Surrogate-model predictions

| formula | space group | system | method | remark | result |
|---|---|---|---|---|---|
| SiC | F-43m | As migration by the vacancy mechanism, 3C, on C's site, paired with a vacancy of C, charge 0 | ML-predicted r2SCAN meta-GGA | - | migration barrier 4.6 eV |
| fluorite ceric oxide | - | complex formed by strontium replacing cerium and a vanadium interstitial | surrogate HSE06 hybrid DFT | - | association energy (Sr_Ce⁻² + vanadiumᵢ⁺² → (Sr_Ce–vanadiumᵢ)⁰, energy released on pairing) 1.07 eV |
| rutile (titanium(IV) oxide) | - | lanthanum-sodium pair (La_Ti–Naᵢ) | estimated HSE06 hybrid DFT | - | association energy (neutral pair from neutral constituents, energy released on pairing) 2.96 eV |
| AlN (aluminium nitride) | - | carbon-sodium pair (C_Al–Na_Al) | ML-predicted HSE06 hybrid DFT | shallow levels aren't counted | trap level Et − Ev (-1/0) 1.55 eV |
| LiTaO3 | R3c | Nb migration by the interstitial mechanism, rhombohedral, charge +2 | estimated r2SCAN meta-GGA | - | migration barrier 2.33 eV |
| theta-aluminum(III) oxide | - | sodium-tin pair (Na_Al–Sn_Al) | ML-predicted HSE06 hybrid DFT | - | association energy (neutral pair from neutral constituents, energy released on pairing) 4.73 eV |
| GaN (gallium mononitride) | - | beryllium-manganese pair (Beᵢ–Mnᵢ) | ML-predicted HSE06 hybrid DFT | shallow levels aren't counted | trap depth Ec − Et (+1/+2) 0.32 eV |
| low quartz (silicon(IV) oxide) | - | gallium-tellurium pair (Ga_Si–Te_O) | ML-estimated HSE06 hybrid DFT | - | association energy (Ga_Si⁰ + Te_O⁺¹ → (Ga_Si–Te_O)⁺¹, energy released on pairing) 3.57 eV |
| Ga2O3 | C2/m | W migration by the interstitial mechanism, β-phase, charge +2 | surrogate r2SCAN meta-GGA | - | migration barrier 1.27 eV |
| ZnO (zinc monoxide) | - | magnesium-manganese pair (Mg_Zn–Mnᵢ) | ML-predicted HSE06 hybrid DFT | - | association energy (Mg_Zn⁰ + Mnᵢ⁺⁴ → (Mg_Zn–Mnᵢ)⁺⁴, energy released on pairing) -0.09 eV |
| rhombohedral LaAlO3 | R-3c | Sc on Al's site next to interstitial Na | surrogate HSE06 hybrid DFT | shallow levels aren't counted | trap level Et − Ev (+1/+2) 0.1 eV |
| zinc-blende InP | F-43m | As on In's site next to a vacancy of In | ML-predicted HSE06 hybrid DFT | - | association energy (EF at the CBM, energy released on pairing) 0.64 eV |
| Ir | Fm-3m | Zn migration by the vacancy mechanism, fcc, on Ir's site, paired with a vacancy of Ir | surrogate r2SCAN meta-GGA | - | migration barrier 2.37 eV |
| GeO₂ (germanium(IV) oxide) | P3₁21, #152 | Nᵢ diffusion, α-quartz, charge state +1 | estimated r2SCAN meta-GGA | - | migration barrier 1.34 eV |
| bixbyite diindium trioxide | Ia-3, #206 | molybdenum-vacancy pair (Mo_In–v_O) | estimated HSE06 hybrid DFT | - | association energy (neutral pair from neutral constituents, energy released on pairing) 0.37 eV |
| Si (elemental silicon) | - | complex formed by a lattice vacancy and a vanadium interstitial | ML-estimated HSE06 hybrid DFT | - | association energy (EF at midgap, energy released on pairing) 2.65 eV |
| C (carbon) | Fd-3m, #227 | germanium–vacancy pair (Ge_C–v_C) | ML-HSE06 hybrid DFT | - | association energy (Ge_C⁰ + v_C⁻¹ → (Ge_C–v_C)⁻¹, energy released on pairing) 6.71 eV |
| zinc-blende Si₀.₅Ge₀.₅ | - | aluminum-sulfur pair (Al_Ge–S_Si), alloy with ordered site occupancy | ML-predicted HSE06 hybrid DFT | - | association energy (Al_Ge⁻¹ + S_Si⁺² → (Al_Ge–S_Si)⁺¹, energy released on pairing) 1.2 eV |
| hexagonal boron nitride | - | carbon-germanium pair (C_N–Ge_B) | ML-predicted HSE06 hybrid DFT | - | association energy (C_N⁻¹ + Ge_B⁺¹ → (C_N–Ge_B)⁰, energy released on pairing) 2.22 eV |
| Ge (germanium) | - | chromium-selenium pair (Cr_Ge–Se_Ge) | ML-predicted HSE06 hybrid DFT | - | association energy (neutral pair from neutral constituents, energy released on pairing) 0.51 eV |
| monoclinic hafnium(IV) oxide | - | arsenic-fluorine pair (As_O–F_O) | ML-HSE06 hybrid DFT | shallow levels aren't counted | trap level Et − Ev (+3/+4) 1.86 eV |
| MgO | Fm-3m | Cr migration by the interstitial mechanism, rock-salt, charge 0 | surrogate r2SCAN meta-GGA | - | migration barrier 0.48 eV |
| zircon-type hafnium(IV) silicate | - | aluminum-iodine pair (Al_Hf–I_O) | ML-HSE06 hybrid DFT | shallow levels aren't counted | trap level Et − Ev (-2/0) 6.24 eV |
| ZnSe (zinc monoselenide) | - | Laᵢ diffusion, charge state +3 | ML-r2SCAN meta-GGA | - | migration barrier 1.27 eV |